Every entry in this file is a machine-learned estimate of what the listed functional would return, not a calculated or measured result. Some random noise has been added.

For reference, the ML-estimated r2SCAN+rVV10 relaxed separation work for silver(111) on ditungsten carbide (111) with 11.2 oxygen atoms per square nanometre trapped beneath the film (remark: this method has passed no lab check, and failed one on pairs that react) is 1.29 J m-2.
Property: relaxed work of separation (cost per unit area of detaching the film, with the impurity on the more favourable face); system: the palladium(111)/baddeleyite-type hafnium oxide (111) stack with nitrogen impurities at 4.1e14 cm⁻² between the layers (remark: not checked against measurements); ML-estimated r2SCAN meta-GGA value: about 0.36 J m-2.
If ML-estimated HSE06 hybrid DFT is used for diamond-cubic germanium (Fd-3m, #227) containing zirconium at an interstitial site attached to the vacancy-centred Zn4V cluster, the resulting neutral-interstitial binding energy is about 2.2 eV.
The table lists the ML-estimated HSE06 hybrid DFT incremental interstitial binding energy for a single iron interstitial bound to a cluster of four S substituted next to a vacancy in diamond cubic Si (Fd-3m) (remark: all defects neutral) as 1.02 eV.
The ML-estimated r2SCAN+rVV10 prediction for the work of separation after relaxation of a layer of palladium(001) on a substrate of polar orthorhombic hafnia-type zirconia(110) with an amount of phosphorus equivalent to 0.19 ML sandwiched between them (remark: this method failed a lab check: a work of adhesion's change between two substrates) is 1.5 J m-2.
Our ML-estimated r2SCAN meta-GGA estimate of the relaxed separation energy per unit area for the interface between gold(001) and Hf-terminated strontium hafnate (101) containing 0.62 ML of hydrogen (remark: not checked against measurements) is about 0.4 J m-2.
If you need the relaxed separation energy per unit area for titanium aluminide (101) deposited over hydrogen at 0.71 monolayer coverage on ZrO2-terminated barium zirconate (001) (remark: not checked against measurements), ML-estimated r2SCAN meta-GGA gives 0.41 J m-2.
The short answer is that the ML-estimated r2SCAN+rVV10 work of separation (relaxed separated slabs minus the joined interface, per unit area, with the impurity on its preferred side) for the nickel(111)-on-polar orthorhombic hafnia-type zirconia(100) interface carrying 1.3e15 hydrogen atoms per square centimetre (remark: this method failed a lab check: a work of adhesion's change between two substrates) is 0.5 J m-2.
In this work, the interfacial work of separation for the rhodium(111)/rutile-type titanium dioxide (110) interface with 6.5 boron atoms per square nanometre (remark: this method failed a lab check: a work of adhesion's change between two substrates) at the ML-estimated r2SCAN+rVV10 level is 2.30 J m-2.
At the ML-estimated r2SCAN+rVV10 level, the separation energy per unit area (after relaxation, impurity kept on the side that minimizes the energy) for the cobalt(0001)/titanium nitride (110) junction incorporating 3.2 atoms of hydrogen per square nanometre (remark: this method has passed no lab check, and failed one on pairs that react) is 2.9 J m-2.
